crystal	symmetry	functional	E_form [eV/atom]
trigonal Th3Mg12Hg18B2	P3m1, No. 156	ML-DFT (r2SCAN)	-0.24
ScZrAu2As3	R3m	ML-DFT (r2SCAN)	-0.75
Y4Mg3ZrTiRh6	Pmmn	ML-DFT (r2SCAN)	-0.70
orthorhombic Be12IrPd2Pt3	C222, No. 21	ML-DFT (r2SCAN)	-0.57
cubic ScTe (scandium monotelluride)	Fm-3m, No. 225	ML-DFT (LDA)	-1.18
Na2Ca3Cr6Cu4S18	P42/nnm	ML-DFT (r2SCAN)	-1.08
tetragonal Ag8Al7ZrTe16	I-4, No. 82	ML-HSEsol	-0.42
tetragonal SrSn2InMo	I-4m2, No. 119	ML-DFT (r2SCAN)	-0.15
monoclinic Sr3Ce2HfP6	C2/m, No. 12	ML-r2SCAN+rVV10	-1.47
triclinic Al4Zn12Ga5Pd2	P-1, No. 2	ML-DFT (r2SCAN)	-0.07
monoclinic Cs3La2PrS6	C2/m, No. 12	ML-r2SCAN+rVV10	-2.18
orthorhombic CeU3O8	Cmmm, No. 65	ML-r2SCAN+U	-3.76